Rough figures, taken from calculations and perturbed at random

approximate HSE06 run on wurtzite gallium nitride, Cd dopant on a Ga site adjacent to a Li dopant on a Ga site finished: pair binding energy (energy cost of separating the pair) for Cd_Ga^{-1} + Li_Ga^{-1} → (Cd_Ga–Li_Ga)^{-2} = -0.11 eV
approximate HSE06 run on hafnium oxide in P2_1/c, diffusion of the S_O-V_O complex, monoclinic, q=+2 finished: energy barrier for migration within the (1 0 0) plane = 2.61 eV
approximate HSE06 run on wurtzite aluminum nitride in P6_3mc, C dopant on a N site adjacent to a C dopant on a N site (remark: C_N–C_N(+4) may not be converged; C_N–C_N(+3) may not be converged) finished: (+4/+3) thermodynamic transition level above the valence band edge = 0.9 eV
approximate HSE06 run on monoclinic gallium oxide, Al dopant on a Ga site adjacent to a F dopant on an O site finished: pair binding energy (energy cost of separating the pair) for Al_Ga^{0} + F_O^{+1} → (Al_Ga–F_O)^{+1} = -0.18 eV
approximate HSE06 run on zinc blende gallium arsenide in F-43m, N dopant on an As site adjacent to a S dopant on an As site finished: pair binding energy (energy cost of separating the pair) for Fermi level at the valence band maximum = 0.29 eV
approximate HSE06 run on quartz (silica) in P3_221, Hf dopant on a Si site adjacent to the Li interstitial finished: pair binding energy (energy cost of separating the pair) for neutral pair from neutral constituents = 1.69 eV
approximate HSE06 run on HZO in Pc, La dopant on a Zr site adjacent to a Si dopant on a Hf site, an ordered alloy (remark: the host may rearrange around La_Zr–Si_Hf(+1)) finished: pair binding energy (energy cost of separating the pair) for La_Zr^{0} + Si_Hf^{+1} → (La_Zr–Si_Hf)^{+1} = 0.68 eV
approximate HSE06 run on 4H-silicon carbide, vanadium dopant on a Si site adjacent to a native C interstitial finished: pair binding energy (energy cost of separating the pair) for neutral pair from neutral constituents = 1.96 eV
approximate HSE06 run on alpha-alumina, Zn dopant on an Al site finished: (0/-1) thermodynamic transition level above the valence band edge = 0.6 eV
approximate HSE06 run on cuprous oxide in Pn-3m, Cl dopant on an O site adjacent to a Mg dopant on a Cu site (remark: Cl_O–Mg_Cu can rearrange into a lower defect) finished: pair binding energy (energy cost of separating the pair) for Cl_O^{0} + Mg_Cu^{+1} → (Cl_O–Mg_Cu)^{+1} = 0.68 eV
approximate HSE06 run on WS2 in P63/mmc, Mg migration by the interstitial mechanism, bulk 2H, charge +2 finished: energy barrier for migration within the (0 0 1) plane = 1.19 eV
approximate HSE06 run on boron nitride in F-43m, C dopant on a B site adjacent to a N vacancy (remark: C_B–v_N can rearrange into a lower defect) finished: (+2/+1) thermodynamic transition level above the valence band edge = 2.39 eV
approximate HSE06 run on c-indium oxide, W dopant on an In site adjacent to a Zr dopant on an In site finished: pair binding energy (energy cost of separating the pair) for neutral pair from neutral constituents = -0.03 eV
approximate HSE06 run on IGZO in P2/m, Mg dopant on a Zn site adjacent to a native O interstitial, an ordered alloy finished: pair binding energy (energy cost of separating the pair) for Mg_Zn^{0} + O_i^{+1} + h⁺ → (Mg_Zn–O_i)^{+2} = 0.24 eV
approximate HSE06 run on zinc-blende ZnS in F-43m, Al on Zn's site next to Cl on S's site (remark: the host may rearrange around Al_Zn–Cl_S(0)) finished: pair binding energy (energy cost of separating the pair) for Al_Zn^{+1} + Cl_S^{+1} + 2 e⁻ → (Al_Zn–Cl_S)^{0} = 0.32 eV
approximate HSE06 run on cubic Y2O3 in Ia-3, vacancy of O next to a vacancy of O finished: (+4/+3) thermodynamic transition level above the valence band edge = 2.74 eV
approximate HSE06 run on 2H-molybdenum disulfide, F dopant on a S site adjacent to a W dopant on a Mo site finished: pair binding energy (energy cost of separating the pair) for F_S^{+1} + W_Mo^{0} → (F_S–W_Mo)^{+1} = 0.08 eV
approximate HSE06 run on Si2N2O in Cmc21, F on O's site next to F on O's site finished: pair binding energy (energy cost of separating the pair) for F_O^{-1} + F_O^{+1} → (F_O–F_O)^{0} = 0.51 eV
approximate HSE06 run on c-boron arsenide, Be dopant on a B site adjacent to an As vacancy (remark: Be_B–v_As can rearrange into a lower defect; v_As(0) can rearrange into a lower defect) finished: pair binding energy (energy cost of separating the pair) for neutral pair from neutral constituents = 2.55 eV
approximate HSE06 run on m-zirconia, Ta dopant on a Zr site adjacent to an O vacancy finished: pair binding energy (energy cost of separating the pair) for Ta_Zr^{+1} + V_O^{+2} → (Ta_Zr–V_O)^{+3} = -0.53 eV
approximate HSE06 run on hexagonal lanthanum oxide, Ge dopant on a La site adjacent to a N dopant on an O site (remark: the host may rearrange around N_O(+1)) finished: pair binding energy (energy cost of separating the pair) for Ge_La^{+1} + N_O^{+1} → (Ge_La–N_O)^{+2} = 1.07 eV
approximate HSE06 run on diamond cubic Si in Fd-3m, Sb on Si's site next to interstitial Cl (remark: Sb_Si–Cl_i(+2) is lower with its parts further apart) finished: pair binding energy (energy cost of separating the pair) for Sb_Si^{+1} + Cl_i^{+1} → (Sb_Si–Cl_i)^{+2} = -0.02 eV
approximate HSE06 run on zinc blende ZnSe, Li dopant on a Zn site adjacent to a Zn vacancy (remark: Li_Zn–v_Zn can rearrange into a lower defect) finished: (-1/-2) thermodynamic transition level above the valence band edge = 1.05 eV
approximate HSE06 run on wurtzite ZnO in P63mc, Cu on Zn's site next to N on O's site finished: pair binding energy (energy cost of separating the pair) for Cu_Zn^{0} + N_O^{+2} → (Cu_Zn–N_O)^{+2} = 1.41 eV
approximate HSE06 run on scandium oxide in Ia-3, interstitial B (B_i) diffusion, bixbyite, q=+3 finished: 3D migration barrier = 2.46 eV
approximate HSE06 run on rock salt magnesium oxide, N dopant on an O site adjacent to a Ti dopant on a Mg site finished: pair binding energy (energy cost of separating the pair) for neutral pair from neutral constituents = 3.54 eV
approximate HSE06 run on zircon (ZrSiO4), oxygen–silicon divacancy (remark: the host may rearrange around v_O–v_Si(+1); v_O–v_Si can rearrange into a lower defect) finished: (+1/-2) thermodynamic transition level below the conduction band edge = 4.17 eV